interface of In0.375Ga0.625As0.8125Sb0.1875 with Al0.4375In0.5625As, coherently strained to (001)-oriented InAs by ML-HSE06+SOC (remark: this method failed a lab check) => VBM of In0.375Ga0.625As0.8125Sb0.1875 relative to In0.5625Al0.4375As 0.41 eV
amorphous Al88Lu9Si3 oxide by ML-r²SCAN+rVV10 (remark: a learned potential made the glass) => elastic modulus (E) 149 GPa